| Crystal | Method | Free energy of segregation to grain boundaries [eV] |
|---|---|---|
| sulfur in palladium at 450 K | ML-r²SCAN | -1.14 |
| bismuth in rhodium at 850 K | ML-r²SCAN | -0.91 |
| yttrium in titanium at 500 K | ML-r²SCAN | -0.28 |
| chlorine in aluminum at 800 K | ML-r²SCAN | -1.39 |